Estimated by a model fitted to DFT

{"compound": "baddeleyite-type HfO₂", "system": "defect pair of a Hf monovacancy and the vanadium interstitial", "method": "estimated hybrid DFT (HSE06)", "binding energy (energy cost of separating the pair) for Fermi energy at mid-gap [eV]": 5.09}
{"compound": "cubic Sc2O3", "space_group": "Ia-3", "system": "substitutional Nb on the Sc site as a nearest neighbour of Al on the Sc sublattice", "method": "ML-predicted HSE06", "remark": "shallow levels aren't counted", "ε(+2/+1) above the valence band maximum [eV]": 3.85}
{"compound": "cubic GaP", "system": "complex of F in place of one P atom and Si at a Ga site", "method": "ML-predicted HSE06", "binding energy for F_P(+1) + Si_Ga(+1) → F_P–Si_Ga(+2) [eV]": -0.02}
{"compound": "beta-Si3N4", "system": "nearest-neighbour pair of a vacancy on the N sublattice and Ga substituting for Si", "method": "ML-predicted HSE06", "binding energy for Ga_Si(-1) + v_N(0) → Ga_Si–v_N(-1) [eV]": 0.99}
{"compound": "bulk hexagonal BN", "system": "complex of P at a site normally held by N and Be substituting for B at nearest-neighbour separation", "method": "surrogate HSE06", "energy gain upon Be_B(0) + P_N(+2) + h⁺ → Be_B–P_N(+3) [eV]": 3.7}
{"compound": "zinc-blende ZnS", "system": "O_i defect with Na substituting for Zn as its nearest neighbour", "method": "ML-HSE06", "E_B (neutral) [eV]": 1.21}
{"compound": "cassiterite (SnO2)", "system": "P substituting for Sn next to an extra, interstitial F atom", "method": "estimated HSE06", "remark": "shallow levels aren't counted", "thermodynamic +1/0 level above the valence band [eV]": 0.95}
{"compound": "anatase TiO2", "system": "Ga on Ti's site next to interstitial Be", "method": "ML-predicted HSE06", "reaction energy gain for Ga_Ti(-1) + Be_i(+2) → Ga_Ti–Be_i(+1) [eV]": 0.42}
{"compound": "alpha-Ge", "system": "Te at a Ge site paired with a Zn atom occupying a Ge site", "method": "estimated HSE06", "binding energy (Fermi level at the valence band's top) [eV]": 1.45}
{"compound": "bixbyite In2O3", "system": "Cr interstitial [+4]", "method": "ML-predicted HSE06", "migration enthalpy [eV]": 1.42}
{"compound": "α-Al2O3", "space_group": "R-3c", "system": "one Lu atom in place of a host Al atom next to substitutional F on the O site", "method": "ML-predicted HSE06", "binding energy (positive if they attract) (between neutral defects) [eV]": 0.94}
{"compound": "HfZrO4", "space_group": "Pc", "system": "nearest-neighbour configuration of one Ag atom in place of a host Zr atom and Ta on the Hf sublattice, an ordered alloy", "method": "ML-predicted HSE06", "remark": "shallow levels aren't counted", "+2/+1 level relative to the VBM [eV]": 0.41}
{"compound": "MgO", "space_group": "Fm-3m", "system": "tellurium atom occupying an oxygen site beside nitrogen replacing an oxygen atom", "method": "surrogate HSE06", "fixed-charge binding energy for N_O(0) + Te_O(+2) → N_O–Te_O(+2) [eV]": 1.76}
{"compound": "diamond", "system": "P on the C sublattice directly beside Bi occupying one C site", "method": "ML-predicted HSE06", "neutral binding energy [eV]": 1.44}
{"compound": "B3 AlAs", "system": "fluorine substituting for arsenic beside beryllium substituting for aluminum", "method": "ML-predicted HSE06", "binding energy, neutral complex from neutral partners [eV]": 1.86}
{"compound": "wurtzite ZnO", "system": "nearest-neighbor pair of a H interstitial and C substituting for O", "method": "estimated HSE06", "stabilization energy of the pair in C_O(+4) + H_i(+1) → C_O–H_i(+5) [eV]": -1.18}